Calculated results with some random noise added

{"formula": "rhombohedral perovskite LaAlO3", "case": "nearest-neighbour pair of the La monovacancy and an empty O lattice site", "xc": "approximate HSE06", "depth of the +1/0 level below the CBM [eV]": 5.19}
{"formula": "cubic Sc2O3", "case": "complex of an Al_Sc substitution and a Sc vacancy", "xc": "approximate HSE06", "remark": "the host may rearrange around Al_Sc–v_Sc(+2); the host may rearrange around Al_Sc–v_Sc(+1)", "transition level above valence band (+2/+1) [eV]": 0.62}
{"formula": "MgO", "sg": "Fm-3m", "case": "N_O-N_O complex", "xc": "approximate HSE06", "binding energy of the complex formed via N_O(+1) + N_O(+1) → N_O–N_O(+2) [eV]": 2.43}
{"formula": "wurtzite GaN", "sg": "P63mc", "case": "S at a N site paired with the N vacancy", "xc": "approximate HSE06", "binding energy in the neutral charge state [eV]": 0.85}
{"formula": "monoclinic HfO2", "case": "one Ti atom in place of a host Hf atom paired with Ba on the Hf sublattice at nearest-neighbour distance", "xc": "approximate HSE06", "remark": "the host may rearrange around Ba_Hf–Ti_Hf(0); the host may rearrange around Ba_Hf(0)", "neutral-state association energy [eV]": 0.96}
{"formula": "wurtzite AlN", "case": "H_i-N_i complex", "xc": "approximate HSE06", "position of the +2/+1 level above the VBM [eV]": -0.04}
{"formula": "zinc-blende GaAs", "sg": "F-43m", "case": "Zn on Ga's site next to a vacancy of Ga", "xc": "approximate HSE06", "remark": "Zn_Ga–v_Ga(0) can rearrange into a lower defect; the host may rearrange around Zn_Ga–v_Ga(0); Zn_Ga–v_Ga can rearrange into a lower defect; v_Ga can rearrange into a lower defect", "binding energy associated with Zn_Ga(-1) + v_Ga(0) + h⁺ → Zn_Ga–v_Ga(0) [eV]": 0.05}
{"formula": "Ge", "sg": "Fd-3m", "case": "diffusing Cl interstitials carrying total charge +1, diamond-cubic", "xc": "approximate HSE06", "migration barrier (in all three dimensions) [eV]": 2.11}
{"formula": "monoclinic ZrO2", "sg": "P21/c", "case": "nearest-neighbor pair of N substituting for O and C in place of one O atom", "xc": "approximate HSE06", "remark": "a level of C_O–N_O may be missing", "ε(+3/+2) above the valence band maximum [eV]": 3.08}
{"formula": "HfZrO4", "sg": "Pc", "case": "La_Hf substitution next to Y on the Hf site, an ordered alloy", "xc": "approximate HSE06", "transition level above valence band (0/-2) [eV]": 1.1}
{"formula": "rutile GeO2", "case": "complex of a nitrogen atom occupying an oxygen site and silicon at a germanium site", "xc": "approximate HSE06", "remark": "N_O–Si_Ge(+4) has rearranged away from the named sites; the host may rearrange around N_O(+4)", "association energy for N_O(+4) + Si_Ge(0) → N_O–Si_Ge(+4) [eV]": 1.69}
{"formula": "β-Ga2O3", "sg": "C2/m", "case": "single H interstitial paired with one Sn atom in place of a host Ga atom at nearest-neighbour distance", "xc": "approximate HSE06", "binding energy, neutral complex from neutral partners [eV]": 0.36}